Crystal & Symmetry & Theory & Result \\
\hline
P2 Te1 Zr1 & P2$_{1}$/m & ML-r2SCAN+rVV10 & phonon free energy at 100 K 35.6 meV per atom \\
Ag1 In1 Mg2 Se4 & I-42m & ML-r2SCAN and r2SCAN+rVV10 & phonon contribution to the static permittivity 2.41 \\